These calculated values have been blurred a little, so none is exact

monoclinic HfO2 in P21/c, N replacing an O atom next to interstitial F by approximate HSE06 (remark: N_O–F_i(+2) can rearrange into a lower defect; the host may rearrange around N_O–F_i(+2); N_O–F_i can rearrange into a lower defect; the host may rearrange around F_i(0); F_i can rearrange into a lower defect) => complex binding energy for total charge +2 1.99 eV